ML estimates (not simulated directly):

[ML-r²SCAN+rVV10] cubic PdSnBr8 (Pm-3m): volume per atom = 31.3 Å³/atom
[ML-r²SCAN+rVV10] monoclinic Ir2CsS4 (Pm): volume per atom = 22.4 Å³/atom
[ML-r2SCAN meta-GGA] orthorhombic ScHf2Si (Cmcm): volume per atom = 20.5 Å³/atom
[ML-r2SCAN meta-GGA] La5CoAg (C2/c): volume per atom = 31.8 Å³/atom
[ML-r2SCAN meta-GGA] hexagonal In2PdTh6 (P-62m): volume per atom = 29.1 Å³/atom
[ML-r²SCAN+U+rVV10] trigonal EuScInBr6 (P-31c): volume per atom = 34.7 Å³/atom
[ML-r²SCAN+rVV10] monoclinic Si4Ge2H15N3 (P21/c): volume per atom = 11.9 Å³/atom
[ML-r2SCAN meta-GGA] hexagonal Co3Fe3Mg10 (P-62m): volume per atom = 17.1 Å³/atom